Estimated by a model fitted to DFT

Within estimated HSE06, vacancy-mediated Fe diffusion in TiO2 (P42/mnm) (rutile, on Ti's site, paired with a vacancy of Ti, charge 0) is found to have a migration barrier of 1.96 eV.